Surrogate-model predictions

[surrogate r2SCAN+rVV10] tetragonal Zr2Ni(110) grown on hexagonal PrBr3(11-20) (remark: this method failed a lab check: work of separation): separation work = 1.12 J/m^2
[surrogate r2SCAN+rVV10] Im-3m Fe(100) on I-42d CuGaTe2(110) (remark: this method failed a lab check: work of separation): separation work = 1.96 J/m^2
[surrogate r2SCAN+rVV10] Pnma Ir2Si(010) on Fm-3m Ni(100): separation work = 4.54 J/m^2
[surrogate r2SCAN+rVV10] cubic AuZn(111) grown on tetragonal CuAlS2(110) (remark: this method failed a lab check: work of separation): separation work = 1.08 J/m^2
[surrogate r2SCAN+rVV10] trigonal Ag2F(10-10) grown on rhombohedral AgInO2(01-12) (remark: this method failed a lab check: work of separation): separation work = 1.05 J/m^2
[surrogate r2SCAN+rVV10] Fm-3m CoSi2(111) on P2/c ZnWO4(110) (remark: this method failed a lab check: work of separation): separation work = 1.61 J/m^2
[surrogate r2SCAN+rVV10] cubic Cs2PbCl6(110) grown on orthorhombic Ba2ZnBi2(010): separation work = 1.02 J/m^2
[surrogate r2SCAN+rVV10] perovskite YScO3(001) grown on cubic TbNiSb(110): separation work = 1.55 J/m^2
[surrogate r2SCAN+rVV10] Be(0001) on VSi2(0001) (C40 structure) (remark: this method has passed no lab check, and failed one on pairs that react): ideal work of separation (W_sep) = 2.89 J/m^2
[surrogate r2SCAN+rVV10] Fm-3m Pt(111) on I4/mcm Co2B(211): separation work = 4.72 J/m^2
[surrogate r2SCAN+rVV10] face-centered cubic Ni(111) grown on tetragonal TmOI(001) (remark: this method failed a lab check: work of separation): separation work = 0.79 J/m^2
[surrogate r2SCAN+rVV10] I4/mcm W2B(101) on P21/c Pt5Se4(001): separation work = 2.81 J/m^2
[surrogate r2SCAN+rVV10] α-Th(100) grown on tetragonal Ba2SnO4(001) (remark: this method failed a lab check: work of separation): separation work = 1.14 J/m^2
[surrogate r2SCAN+rVV10] orthorhombic SrNbO3(100) grown on trigonal Sm2O2Se(01-11) (remark: this method failed a lab check: work of separation): separation work = 1.86 J/m^2
[surrogate r2SCAN+rVV10] hexagonal InGaO3(0001) grown on rhombohedral ZnSnF6(01-12): separation work = 0.91 J/m^2
[surrogate r2SCAN+rVV10] orthorhombic SiSe2(110) grown on cubic LiCl(100): separation work = 0.18 J/m^2
[surrogate r2SCAN+rVV10] fcc Au(111) grown on α-Ti3SiC2(0001): separation work = 4.33 J/m^2
[surrogate r2SCAN+rVV10] P42/mnm IrO2(110) on P21/c Ag2SiS3(001) (remark: this method failed a lab check: work of separation): separation work = 0.86 J/m^2
[surrogate r2SCAN+rVV10] orthorhombic P(010) grown on zircon-type HfSiO4(101): separation work = 0.57 J/m^2
[surrogate r2SCAN+rVV10] cubic Li2S(111) grown on hexagonal WSe2(0001): separation work = 0.33 J/m^2
[surrogate r2SCAN+rVV10] P63mc MoN(10-10) on Pnma CaSnO3(010) (remark: this method failed a lab check: work of separation): separation work = 3.02 J/m^2
[surrogate r2SCAN+rVV10] P63/mmc V2AlC(0001) on Fm-3m Pb(111): separation work = 2.75 J/m^2
[surrogate r2SCAN+rVV10] Pt(111) on top of matlockite-type BiOCl(001) (remark: this method failed a lab check: a work of adhesion's change between two substrates): ideal work of separation (W_sep) = 0.47 J/m^2
[surrogate r2SCAN+rVV10] tetragonal InGaSb2(100) [zincblende (110)] grown on antifluorite K2S(110): separation work = 0.47 J/m^2
[surrogate r2SCAN+rVV10] cubic BAs(110) grown on orthorhombic BiInO3(100): separation work = 1.73 J/m^2
[surrogate r2SCAN+rVV10] rhombohedral KYS2(0001) grown on InSe(0001) [P63/mmc]: separation work = 0.22 J/m^2
[surrogate r2SCAN+rVV10] V(110) on LaPO4(010) (monazite structure) (remark: this method failed a lab check: a work of adhesion's change between two substrates): ideal work of separation (W_sep) = 0.97 J/m^2
[surrogate r2SCAN+rVV10] tetragonal CuGaTe2(110) grown on orthorhombic In4Se3(010): separation work = 0.4 J/m^2
[surrogate r2SCAN+rVV10] orthorhombic V6Si5(011) grown on tetragonal AgInSe2(101) (remark: this method failed a lab check: work of separation): separation work = 1.8 J/m^2
[surrogate r2SCAN+rVV10] hcp Er(0001) grown on trigonal BaMg2Sb2(0001) (remark: this method failed a lab check: work of separation): separation work = 1.53 J/m^2
[surrogate r2SCAN+rVV10] tetragonal Hf3Si2(100) grown on layered antiperovskite Na4OI2(001) (remark: this method failed a lab check: work of separation): separation work = 0.51 J/m^2
[surrogate r2SCAN+rVV10] tetragonal NbP(001) grown on tetragonal Zr2Si(001): separation work = 4.72 J/m^2